ML estimates (not first-principles results).

ML-r²SCAN gives the (1 1 0) facet of MgBa2Ti2O7 [I4/mmm] an ionization potential of 5.7 eV.

ML-r²SCAN gives the (0 0 1) facet of RaNb2O6 [P2_1/c] an ionization potential of 6.0 eV.

ML-r²SCAN gives the (0 1 0) facet of Cu2SiTe3 [Cc] an ionization potential of 4.8 eV.

ML-r2SCAN+rVV10 gives the (0 0 1) facet of Ba3NbSb3O [Pnma] an ionization potential of 3.5 eV.

ML-r2SCAN+rVV10 gives the (10-3) surface of AgInZrS4 [P21] an ionization potential of 6.1 eV.

ML-r²SCAN gives the (001) surface of BaCaNdBiO6 [P2] (remark: 4f levels left out) an ionization potential of 4.5 eV.

ML-r²SCAN gives the (0 1 0) facet of LuNbO4 [C2/c] an ionization potential of 7.9 eV.

ML-r2SCAN+U+rVV10 predicts that the (114) surface of Li4Ge9O20 [I41/a] has an ionization potential of 6.8 eV.

ML-r²SCAN gives the (1 1 -1) facet of Zn2ZrO4 [C2/m] an ionization potential of 6.3 eV.

ML-r²SCAN gives the (0 1 0) facet of ScPO4 [Cmcm] an ionization potential of 8.3 eV.

ML-r²SCAN predicts that the (1 0 0) facet of AcInSeS [I-4m2] has an ionization potential of 4.2 eV.

ML-r²SCAN predicts that the (11-2) surface of Li5PaS5 [C2/m] has an ionization potential of 5.6 eV.

ML-r2SCAN+rVV10 predicts that the (0 1 0) facet of NBrO3 [P2_12_12_1] has an ionization potential of 7.8 eV.

ML-r²SCAN gives the (0 1 -2) facet of Si3S7 [P1] an ionization potential of 6.3 eV.

ML-r2SCAN+U gives the (1 1 -1) facet of NiTa2O6 [P2_1/c] an ionization potential of 7.2 eV.

ML-r2SCAN+rVV10 predicts that the (1 0 0) facet of PbP2N4 [Pna2_1] has an ionization potential of 5.3 eV.

ML-r2SCAN+rVV10 gives the (01-12) facet of BaSn2TeS2 [P-3m1] an ionization potential of 4.0 eV.

ML-r²SCAN predicts that the (0 0 1) facet of Li2S·5H2O [Cmcm] has an ionization potential of 5.1 eV.

ML-r²SCAN predicts that the (1 0 0) facet of InGaS5 [I-4] has an ionization potential of 6.3 eV.

ML-r²SCAN predicts that the (11-20) facet of Sr2CaB2Sb4 [R-3m] has an ionization potential of 3.9 eV.

ML-r²SCAN predicts that the (1 1 0) facet of BaBr2 [P4_2/mnm] has an ionization potential of 7.0 eV.

ML-r²SCAN predicts that the (100) surface of YbBr2 [Pnnm] has an ionization potential of 3.8 eV.

ML-r²SCAN predicts that the (10-10) facet of Ca3In3NbZr2O14 [P321] has an ionization potential of 6.6 eV.

ML-r2SCAN+rVV10 predicts that the (1 0 0) facet of La6NiTe2O13Cl5 [P-1] has an ionization potential of 6.0 eV.

ML-r2SCAN+rVV10 gives the (-1 1 1) facet of Ca2In2GeAs4 [P1] an ionization potential of 4.3 eV.

ML-r2SCAN+U+rVV10 predicts that the (0 0 1) facet of Cs2Y5Ti3Sn3O19 [P-1] has an ionization potential of 2.1 eV.

ML-r2SCAN+U gives the (1 1 0) facet of MgNi3O4 [P4/mmm] an ionization potential of 5.0 eV.

ML-r2SCAN+rVV10 gives the (1 3 1) facet of Mg2SnS4 [Cmmm] an ionization potential of 6.2 eV.

ML-r²SCAN predicts that the (1 3 0) facet of RbGa4B18C5N21 [Pmc2_1] has an ionization potential of 4.2 eV.

ML-r²SCAN gives the (131) surface of K3Mg2SbS6 [C2/m] an ionization potential of 4.8 eV.

ML-r²SCAN predicts that the (1 0 1) facet of Na5GaSn2 [P2_1/m] has an ionization potential of 2.8 eV.

ML-r²SCAN predicts that the (10-12) facet of ScVN2 [P6_3/mmc] has an ionization potential of 3.7 eV.